Output of a DFT surrogate for materials that may not exist (not first-principles results)

Crystal & Space group & System & Functional & Remark & Result \\
\hline
a-Ta$_{0.7}$Dy$_{0.3}$O$_{2.2}$/In$_{2}$AsP & - & - & ML-r2SCAN with hybrid band edges & a learned potential made the glass; this method failed a lab check; 4f levels left out & electron barrier 2.50 eV \\
iridium(001)/barium oxide (001) & - & - & ML-r2SCAN+rVV10 with HSE06 band edges & - & electron barrier 1.61 eV \\
(10-1)-oriented monoclinic Y$_{2}$Mg$_{2}$GeO$_{7}$ surface & P2$_{1}$ & - & ML-r²SCAN & - & ionization potential 6.05 eV \\
orthorhombic C$_{4}$H$_{7}$ClN$_{2}$Na$_{2}$O$_{4}$S & Imma & - & ML-HSE06 & - & estimated band gap 3.56 eV \\
amorphous magnesium zinc aluminum oxide (Zn/(Mg+Zn+Al) = 0.25, Al/(Mg+Zn+Al) = 0.24) & - & - & ML-r2SCAN with HSE06's shift & a learned potential made the glass; this method failed a lab check & estimated Tauc gap 3.65 eV \\
tantalum nitride (110)/single-layer MoSi$_{2}$N$_{4}$ contact & - & - & ML-r2SCAN+rVV10 & - & unrelaxed work of separation 1.15 J/m² \\
vanadium tetraphosphide in contact with 6H-SiC(000-1) & - & - & ML-r²SCAN & - & interface energy 1.69 J/m² \\
tetragonal NdMn$_{4}$Au$_{8}$ & I4/mmm & - & ML-r²SCAN & - & shear modulus 33.8 GPa \\
rhombohedral Li$_{8}$TaNb$_{7}$S$_{24}$ & R3 & Nb-on-Ta antisite defect, in the growth that favours it most & ML-r2SCAN with HSE06 band edges & further charges may be stable & formation energy with Fermi level in mid gap 0.08 eV \\
perovskite CoInO$_{3}$ & Pnma & - & ML-HSE06 & - & electronic permittivity 5.99 \\
trigonal Ba$_{4}$YbAsF$_{8}$ & P-3m1 & - & ML-PBEsol & - & estimated band gap 0.00 eV \\
NaClO4 & Pnma & - & ML-r²SCAN & - & electronic permittivity by r2SCAN 2.20 \\